## Sb36Se36Te28 glass
ML-r2SCAN results
remark: a learned potential made the glass
static relative permittivity: 37.5

## amorphous Zn61Sn22Ga17 oxide
ML-r2SCAN results
remark: a learned potential made the glass
static relative permittivity: 13.6

## 59ZnO–41HfO2 glass (mol%)
ML-r2SCAN results
remark: a learned potential made the glass
static relative permittivity: 16.4

## 23.5Ta2O5–44.4MgO–32.1PbO glass (mol%)
ML-r2SCAN results
remark: a learned potential made the glass
static relative permittivity: 18.1

## 83ZnO–10.5In2O3–6.4Al2O3 glass (mol%)
ML-r2SCAN results
remark: a learned potential made the glass
static relative permittivity: 12.6

## 91.8HfO2–3.1Ta2O5–5.2TiO2 glass (mol%)
ML-r2SCAN results
remark: a learned potential made the glass
static relative permittivity: 19.6

## amorphous Ge32Sb21P47
ML-r2SCAN results
remark: a learned potential made the glass
static relative permittivity: 23.3

## 55SiO2–32BaO–13ZnO glass (mol%)
ML-r2SCAN results
remark: a learned potential made the glass
static relative permittivity: 9.1

## Si86C7N7 glass (density 2.215 g/cm³)
ML-r2SCAN results
remark: a learned potential made the glass
static relative permittivity: 16.5

## 61SnO2–22In2O3–17.1ZrO2 glass (mol%)
ML-r2SCAN results
remark: a learned potential made the glass
static relative permittivity: 16.2

## Ge42Te23Se19S16 glass
ML-r2SCAN results
remark: a learned potential made the glass
static relative permittivity: 17.8

## Al67Ni16H17 glass (density 2.095 g/cm³)
ML-r2SCAN results
remark: a learned potential made the glass
static relative permittivity: 14.3

## 39.3In2O3–34.1SnO2–17.8HfO2–8.9Ga2O3 glass (mol%)
ML-r2SCAN results
remark: a learned potential made the glass
static relative permittivity: 15.9

## 57Al2O3–39La2O3–4P2O5 glass (mol%)
ML-r2SCAN results
remark: a learned potential made the glass
static relative permittivity: 14.7

## amorphous P56Ti23Mg21 oxide
ML-r2SCAN results
remark: a learned potential made the glass
static relative permittivity: 8.5

## 40.8In2O3–42.3SnO2–16.9GeO2 glass (mol%)
ML-r2SCAN results
remark: a learned potential made the glass
static relative permittivity: 15.0